Estimates, from a fitted model

The ML-estimated effective mass of electrons of EuGd2PbBrO6 takes the value 2.18 m_e.